Estimated by a model fitted to DFT

1. GaN, interstitial Br in the +3 charge state, wurtzite: ML-HSE06 energy barrier for diffusion (excluding formation) 1.48 eV
2. m-ZrO2, single O interstitial as a nearest neighbour of Ga substituting for O: ML-HSE06 binding energy (attraction positive) for Ga_O(+1) + O_i(-2) → Ga_O–O_i(-1) 2.18 eV